- tetragonal TlNaCaF₆ (space group P4₂nm, #102): ML-DFT-r2SCAN hole mass (in the ab plane) 5.2 m_e
- trigonal CaSbTaO₆ (space group P3̄1c, #163): ML-r2SCAN+U hole mass (in the ab plane) 7.6 m_e
- rhombohedral Na₆Al₃SnGeBi₂Sb₃ (space group R3m, #160): ML-DFT-r2SCAN hole mass (in the ab plane) 0.43 m_e
- rhombohedral Mg₂FeRuO₆ (space group R3, #146): ML-r2SCAN+U hole mass (in the ab plane) 3.2 m_e
- tetragonal LiCa₂NS (space group P4̄m2, #115): ML-DFT-r2SCAN hole mass (in the ab plane) 1.47 m_e
- tetragonal Ba₂LaCu₂NbO₈ (space group I4/mcm, #140): ML-DFT-r2SCAN hole mass (in the ab plane) 0.46 m_e
- rhombohedral Tl₃MgMn₂Cl₉ (space group R3m, #160): ML-r2SCAN+U+rVV10 hole mass (in the ab plane) 4.5 m_e
- rhombohedral NaLi₂InBr₆ (space group R3, #146): ML-DFT-r2SCAN hole mass (in the ab plane) 4.9 m_e
- tetragonal Rb₂KBr₃ (space group P4/m, #83): ML-r2SCAN+rVV10 hole mass (in the ab plane) 5.0 m_e
- MgB9N (space group P31): ML-DFT-r2SCAN hole mass (in the ab plane) 1.31 m_e
- tetragonal BaLi₂SiO₄ (space group I4̄2m, #121): ML-DFT-r2SCAN hole mass (in the ab plane) 2.88 m_e
- SrGeSeO6 (space group P312): ML-DFT-r2SCAN hole mass (in the ab plane) 8.7 m_e
- hexagonal Ba₃ScN₃ (space group P6₃/mmc, #194): ML-DFT-r2SCAN hole mass (in the ab plane) 1.54 m_e
- AcMgSnBr (space group R-3m): ML-r2SCAN+rVV10 hole mass (in the ab plane) 1.08 m_e
- tetragonal Na₂US₄ (space group I4/mmm, #139): ML-r2SCAN+rVV10 hole mass (in the ab plane) 0.88 m_e
- trigonal NaRb₃K₂As₂ (space group P3m1, #156): ML-r2SCAN+rVV10 hole mass (in the ab plane) 3.3 m_e